Approximate values from a learned model (not first-principles results).

Calculations on Cd5OS4 (space group R3m) (at 300 K) with ML-r²SCAN+rVV10 yield a median lifetime (heat carriers) of 30.9 ps.
Calculations on CoNiZn6 (space group I4/mmm) with ML-r²SCAN yield a lowest plasmon of 13.6 eV.
Calculations on FeO2 (space group P-3m1) with ML-r²SCAN+rVV10 yield a permittivity at 633 nm (ε2) of 5.9.
With ML-HSE, we obtain for K2SrCaCl6 (space group P21/c) an estimated least direct gap of 7.00 eV.
Calculations on Y12Sc16B3N (space group R-3m) with ML-r²SCAN yield a highest plasma frequency of 1.41 eV.
With ML-r²SCAN, we obtain for Li3TaO4 (space group Pmn2_1) a mean longitudinal polar phonon of 84.5 meV.
Calculations on Au5In3 (space group Cmmm) with ML-r²SCAN yield a reflectance (633 nm) of 81.7 %.
With ML-r²SCAN, we obtain for SrSc4P3 (space group P4/mmm) a density of 3.35 g/cm³.
Calculations on LiHF2 (space group R-3m) with ML-r²SCAN yield a gap slope with pressure of 105 meV/GPa.
Calculations on Ba2PaTe3O12 (space group R-3m) with ML-r²SCAN yield a reflectance (650 nm) of 7.3 %.
With ML-r²SCAN+rVV10, we obtain for V6WCo (space group Pm-3) a lowest plasmon of 12.0 eV.
With ML-r²SCAN+U, we obtain for Bi2VScO6 (space group Cm) a hole mass (along c) of 7.1 m_e.